Q: What does ML-r2SCAN+rVV10 give for CaZnAs2P2 [Pmn21]?
A: The Debye characteristic temperature from the first moment of the phonon spectrum is 377 K.

Q: What does ML-r2SCAN give for trigonal Al3 Fe2 Hf2 Ti2 Y3 [P3]?
A: The plasma frequency along the direction where it is lowest is 1.44 eV.

Q: What does ML-r2SCAN+rVV10 give for Ba9Sn3As2P6S32 [Cc]?
A: The cohesive energy including spin-orbit coupling is 4.17 eV per atom.

Task: estimate the ML-r2SCAN result for monoclinic B2 Be2 F1 Na1 O6 Sr1 [Cc].
Answer: abs(dh) 0.85 pC/N

Task: estimate the ML-r2SCAN result for rhombohedral Al8 B1 Ga3 Ta4 [R-3m].
Answer: solar absorptance of an opaque sample 44.4 %

Q: What does ML-r2SCAN give for Sr3TiSb4O15 [P-1]?
A: The predicted dE_g/d ln V is -6.35 eV.

Task: estimate the ML-r2SCAN+rVV10 result for a TiIr3(100)/Ba2ZrO4(001) stack, coincidence cell 2.
Answer: minimum interfacial distance 1.99 Å

Task: estimate the ML-r2SCAN result for rhombohedral Cu1 Ge1 Os5 V3 [R3m].
Answer: average interband dielectric loss factor ε″ over the 800–2500 nm band 32.6

Q: What does ML-r2SCAN give for the (041) surface plane of monoclinic Ge2 Sb1 Sc3 Te8 [C2/m] (from the bulk band edges)?
A: The electron affinity χ is 4.20 eV.

Q: What does ML-r2SCAN+rVV10 give for trigonal Br8 Cd2 Cs3 Rb1 [P-3m1]?
A: The electron DOS mass mde is 0.42 m_0.

Q: What does ML-r2SCAN shifted to the HSE06 gap give for rhombohedral Bi1 O8 Rb1 S2 [R32]?
A: The predicted energy difference ΔE (absorption onset minus band gap) is 0.060 eV.

Q: What does ML-HSE06 give for the (001) surface of Zn2TiN4 [C2] (from the bulk band edges)?
A: The electron affinity χ is 3.40 eV.